ML estimates for materials that may not exist (not simulated directly).

CaLa2Co3Ru3Si6 (I-4m2) was studied in ML-r2SCAN, where its estimated band gap equals 0.00 eV.
Within ML-r2SCAN, Sr4AsI5 (P2/m) (at 300 K) is found to have an isotopically pure lattice thermal conductivity of 0.89 W/(m K).